Rough figures, taken from calculations and perturbed at random

crystal & space group & system & functional & remark & result \\
\hline
cubic Y2O3 & - & complex of N replacing an O atom and a vacancy on the O site & approximate HSE06 & N_O–v_O(+6) has rearranged away from the named sites; N_O–v_O(+6) may not be converged; N_O–v_O(+5) may not be converged & energy of the +6/+5 transition above the valence band top 0.5 eV \\
wurtzite AlN & P63mc & nearest-neighbor pair of an extra, interstitial H atom and O at a N site & approximate HSE06 & at or just beyond a band edge in HSE06 & ε(0/-2) referenced to the valence band edge 5.98 eV \\
zircon-type HfSiO4 & - & P on Si's site & approximate HSE06 & - & ε(+1/-1) above the valence band maximum 6.11 eV \\
wurtzite GaN & P63mc & nearest-neighbor pair of an extra, interstitial H atom and O at a N site & approximate HSE06 & - & thermodynamic charge transition level (+2/0) from the valence band 1.67 eV \\
cubic BN & - & Be on B's site next to a vacancy of B & approximate HSE06 & Be_B–v_B(-3) may not be converged; Be_B–v_B can rearrange into a lower defect & ε(-2/-3) referenced to the valence band edge 3.53 eV \\
θ-Al2O3 & - & Ga on Al's site next to a vacancy of Al & approximate HSE06 & - & thermodynamic -1/-2 level above the valence band 1.37 eV \\
zinc-blende ZnSe & - & N at a Se site paired with a Zn vacancy & approximate HSE06 & N_Se–v_Zn can rearrange into a lower defect & -2/-3 level, VBM-referenced 2.38 eV \\
monoclinic HfO2 & P21/c & N_i defect directly beside F at a site normally held by O & approximate HSE06 & F_O–N_i can rearrange into a lower defect & +4/+3 ionization level above the VBM 0.31 eV \\
Hf0.5Zr0.5O2 in hafnia's polar orthorhombic form, with Hf and Zr in alternate (001) planes & - & nearest-neighbour configuration of Al substituting for Zr and W substituting for Hf & approximate HSE06 & - & E(+1/0) − E_VBM 3.66 eV \\
β-Si3N4 & - & single Mg atom replacing Si adjacent to Si on the N sublattice & approximate HSE06 & - & +1/0 ionization level above the VBM 3.28 eV \\
fluorite CaF2 & - & nearest-neighbour configuration of one Y atom in place of a host Ca atom and the Y-on-Ca substitution & approximate HSE06 & the host may rearrange around Y_Ca–Y_Ca(-1); the host may rearrange around Y_Ca–Y_Ca(-2) & transition level above valence band (-1/-2) 9.33 eV \\
4H-SiC & P63mc & oxygen substituting for carbon & approximate HSE06 & - & +1/0 thermodynamic level (from VBM) 2.27 eV \\
zinc-blende SiGe & F-43m & 1NN complex of a vacancy left by a missing Ge atom with B substituting for Ge, an ordered alloy & approximate HSE06 & B_Ge–v_Ge(-1) can rearrange into a lower defect; B_Ge–v_Ge(-2) can rearrange into a lower defect & -1/-2 thermodynamic level (from VBM) 0.47 eV \\
β-Ga2O3 & - & S_O-Ga_i pair & approximate HSE06 & S_O–Ga_i(+5) may not be converged; S_O–Ga_i(+3) may not be converged & (+5/+3) level measured from the valence band maximum 1 eV \\
tetragonal rutile SnO2 & - & Al_Sn-Ta_Sn pair & approximate HSE06 & - & +1/0 level, VBM-referenced 0.18 eV \\
wurtzite ZnO & - & Zn monovacancy as a nearest neighbour of substitutional Li on the Zn site & approximate HSE06 & Li_Zn–v_Zn(+1) can rearrange into a lower defect & (+1/0) level measured from the valence band maximum 0.33 eV \\
hexagonal La2O3 & - & hafnium on the lanthanum site next to a silicon atom occupying a lanthanum site & approximate HSE06 & the host may rearrange around Hf_La–Si_La(+4) & +4/+2 level relative to the VBM 0.42 eV \\
cubic GaAs & - & Mg at a Ga site beside substitutional Ga on the As sublattice & approximate HSE06 & - & thermodynamic +3/0 level above the valence band 0.05 eV \\
C-type Sc2O3 & - & Zr_Sc-Zr_Sc pair & approximate HSE06 & - & transition level above valence band (-1/-2) 5.55 eV \\
alpha-quartz SiO2 & P3221 & complex of As substituting for Si and substitutional S on the O site at nearest-neighbour separation & approximate HSE06 & - & (0/-1) level measured from the valence band maximum 3.91 eV \\
monoclinic ZrO2 & - & nearest-neighbor pair of a tantalum atom occupying a zirconium site and chlorine on the oxygen site & approximate HSE06 & - & energy of the +4/+2 transition above the valence band top 0.64 eV \\